Learned estimates of DFT results for real and hypothetical materials (not first-principles results).

Task: estimate the ML-r2SCANh result for CdCs₂S₂SeSnTe [P1].
Answer: static dielectric constant κ 8.1